Machine-learning estimates, not calculations

Q: What does ML-predicted HSE06 hybrid DFT give for a complex of Hf-site Nb and Hf-site In (NbHf–InHf) in m-hafnium dioxide?
A: The binding energy E_b (E_F = E_v + E_g/2, energy released on pairing) is 0.34 eV.